Machine-learning estimates, not calculations

Formula; Theory; Remark; Interfacial work of separation [J m⁻²]
tetragonal TiGa3(001) on trigonal HfS2(0001); estimated r²SCAN+rVV10; this method failed a lab check: work of separation; 1
Fm-3m CaF2(111) on R-3m NaInS2(10-11); estimated r²SCAN+rVV10; -; 0.4